Estimates, from a fitted model

# ML-estimated band gap E_g [eV]
Mn0.05Mg0.95Se, 3.93
K2Sr2C3O9, 6.46
Cs2CaCd2Cl8, 5.08
K1.98Rb0.02Te, 2.08
Li0.5Zn0.5Ge1.7Ga0.3N3, 3.39
CsSbP2S6, 2.85
BaLiPSe4, 2.61
MgZn2Cd2Se5, 2.49
SrTa2P2O11, 4.05
Ta2CuO5, 2.48
LiCs2FeF6, 4.03
Ba3AgCl3F4, 5.09
Nd5Cu6O4Se7 (Imma), 1.99
CsSe, 2.04
HfSc2SiTe3Se4, 0.73
La2MgIr0.95Nb0.05O6, 0.83
Cu2Sn0.6Si0.4O3, 1.66
Rb2GeCl6 (Fm-3m), 3.93
K3PO4 (potassium orthophosphate), 6.10
SrPBrO2, 4.90
Ca4B11O20F, 7.67
cubic CsLi0.13Te1.87O6 (Fd-3m, #227), 1.71
AgCe(PSe3)2, 1.64
NiICl, 2.36